All results below come from a machine-learned surrogate that estimates what the named method would give; none is a calculation or measurement. Some random noise has been added.

The ML-estimated HSE06 prediction for the binding energy (isolated defects minus complex) for neutral pair from neutral constituents of Sb on B's site next to interstitial Mo in cubic BAs (F-43m) is -0.4 eV.
When vanadium at an interstitial site at the interface of Si(100) with an overlayer of a-HfO<sub>2</sub> (remark: an idealized interface; a learned potential made the glass) is treated with ML-estimated r2SCAN, the segregation energy (best interface site versus semiconductor bulk, negative values favour pile-up) is about 0.2 eV.
For a system consisting of the Liᵢ-Liᵢ complex in rhombohedral perovskite LaAlO₃, the ML-estimated HSE06 E_bind (energy released on pairing) for neutral defects is 1.09 eV.
The value we adopt for the ML-estimated HSE06 binding energy (positive if they attract) (between neutral defects) of a complex of interstitial Pt and the B vacancy (Pt_i–V_B) in cubic BAs (F-43m) is 5.09 eV.
We consider the Zn_Ge-N_Ge complex in α-germanium, for which the ML-estimated HSE06 binding energy of the complex for neutral defects (positive = bound) is about 1.5 eV.
Density functional theory with ML-estimated HSE06 puts the total binding energy (energy released on assembling the neutral cluster from isolated neutral defects) for the dopant-decorated vacancy C2V in diamond cubic Si (#227) at about 1.1 eV.
In the case of an extra Zn atom between lattice sites where Ca<sub>2</sub>N meets Si(111) (remark: an idealized interface), the segregation energy per atom (most stable interface position minus a position inside the semiconductor) from ML-estimated r2SCAN is about -2.1 eV.
The value we adopt for the ML-estimated HSE06 complex binding energy (isolated defects minus complex) for neutral pair from neutral constituents of a defect pair of an Al interstitial defect and a Zr interstitial defect in diamond (carbon) is 5.01 eV.
This section concerns Br on Ge's site next to Y on Ge's site in diamond-cubic Ge (Fd-3m), whose binding energy of the complex (neutral pair from neutral constituents, > 0 is attractive) in ML-estimated HSE06 is 3.26 eV.
For a system consisting of Nb<sub>3</sub>Ga on Si(111) with Mg at a site normally held by Si at the interface (remark: an idealized interface), the ML-estimated r2SCAN segregation energy (energy change on moving the dopant from inside the semiconductor to its most stable interface site) is about -3.68 eV.
Result for LiF(110) coated with Nb(110), with O at 7.5 atoms per nm² at the boundary (remark: not checked against measurements), ML-estimated r2SCAN level, impurity-modified work of separation: 0.61 J m-2.
We consider an interstitial vanadium atom neighboring an interstitial Cu atom in alpha-gallium nitride, for which the ML-estimated HSE06 binding energy E_b for neutral defects (energy cost of separating the pair) is about 1.4 eV.
For Pt<sub>3</sub>Sn(111) in contact with TiC(001) across an interface containing H at 2/3 monolayer coverage (remark: not checked against measurements), the ML-estimated r2SCAN film-substrate work of separation (including relaxation, with the impurity remaining on the surface where it is more stable) is 0.98 J m-2.
Evaluating the total binding energy for a vacancy decorated with two Bi and two S on adjacent substitutional sites in Si (remark: all defects neutral) with ML-estimated HSE06 gives about 9.4 eV.
ML-estimated r2SCAN dopant segregation energy (best interface site relative to the semiconductor interior, negative if the interface is preferred) for a single Ni interstitial in the interfacial region of BaGe<sub>6</sub>/Si(100) (remark: an idealized interface): about -1.3 eV.
